All results below come from a machine-learned surrogate that estimates what the named method would give; none is a calculation or measurement. Some random noise has been added.

The dopant segregation energy (positive if the dopant prefers the semiconductor interior to every interface site) obtained with ML-estimated r2SCAN for Au at an interstitial site where Mo3Si meets Si(110) (remark: an idealized interface) is -2.3 eV.
Using ML-estimated r2SCAN, we find that the impurity-modified work of separation for the Pt3Sn(111)/O-ended delafossite-type PdCoO2(0001) interface with F impurities at 6.7e14 cm⁻² (remark: not checked against measurements) is about 0.10 J/m2.
For Na at an interstitial site directly beside the Mo_i defect in Y2O3 (Ia-3), ML-estimated HSE06 gives the pair binding energy (neutral charge states, negative if unbound) as about 0.5 eV.
[ML-estimated HSE06] The binding energy (separated minus paired, all defects neutral) for the 1NN complex of Sb substituting for Si with a single Ta interstitial in SiGe is about 0.0 eV.
If you need the pair binding energy (energy of the isolated neutral defects minus that of the neutral pair) for the nearest-neighbour pair of the B interstitial and the H_i defect in wurtzite AlN, ML-estimated HSE06 gives 2.8 eV.
Property: pair binding energy; system: substitutional Fe on the Ge site and Au on the Ge sublattice on neighbouring sites in germanium (remark: all defects neutral); ML-estimated HSE06 value: about 0.0 eV.
According to ML-estimated HSE06, the binding energy (drop in energy from two distant neutral defects to one neutral pair) for the Ni_i defect next to In on the Ge sublattice in Ge (Fd-3m) equals 0.87 eV.
With the ML-estimated HSE06 functional, the neutral-pair binding energy for a pair of adjacent defects in GaN comprising a single Cr atom replacing Ga and As occupying one N site works out to 0.84 eV.
System: Cr(110) in contact with sinoite-type Si2N2O(010) across an interface containing 1.2e15 N atoms per square centimetre (remark: not checked against measurements); functional: ML-estimated r2SCAN; interfacial work of separation: 0.92 J/m2.
Applied to an extra Mn atom between lattice sites adjacent to Al on the Si sublattice in SiGe, ML-estimated HSE06 gives the pair binding energy (energy of the isolated neutral defects minus that of the neutral pair) as 1.4 eV.
If ML-estimated HSE06 is used for the nearest-neighbour configuration of an interstitial Mn atom and Pd at an interstitial site in silicon (remark: all defects neutral), the resulting defect-defect binding energy is 1.1 eV.
Question: For the Hf-on-N substitution paired with one Li atom in an interstitial position at nearest-neighbour distance in orthorhombic Si2N2O, what is the pair binding energy (neutral charge states, negative if unbound) in ML-estimated HSE06? Answer: 3.95 eV.
We consider a single As atom replacing Ge with Zr at a site normally held by Ge as its nearest neighbour in Ge (Fd-3m), for which the ML-estimated HSE06 neutral complex binding energy is 1.4 eV.
Applied to a vacancy left by a missing Al atom adjacent to the Mn interstitial in AlAs (remark: all defects neutral), ML-estimated HSE06 gives the binding energy as 4.49 eV.
For the nearest-neighbour configuration of Cr occupying one Si site and the Sr-on-Ge substitution in SiGe (remark: all defects neutral), we find the ML-estimated HSE06 pairwise binding energy to be about 2.3 eV.
Method: ML-estimated HSE06; property: interstitial detachment energy (cost of moving the added interstitial far from the cluster, all species neutral); structure: a single Na interstitial trapped by a vacant site bordered by four Se in substitutional positions in Ge; value: about 2.0 eV.
Note on Au(001) on rutile-type IrO2(110) with an amount of N equivalent to 0.56 ML where the two meet (remark: this method has passed no lab check, and failed one on pairs that react): relaxed separation work (lower of the values for leaving the impurity on the film or on the substrate) with ML-estimated r2SCAN+rVV10 is 1.6 J/m2.
